Estimates from a network trained on simulations for real and hypothetical materials.

| Formula | Symmetry | Theory | Formation energy from the elements [eV atom⁻¹] |
|---|---|---|---|
| CdZn3Se4HCl | P21/m, No. 11 | ML-HSE06+D3 | -0.74 |
| GeOS | I4/m, No. 87 | ML-r²SCAN+rVV10 | -1.05 |
| ZnHg3Se4 | I-42m, No. 121 | ML-HSEsol | -0.42 |
| Sc2TlRb3O6 | C2/m, No. 12 | ML-r²SCAN | -2.32 |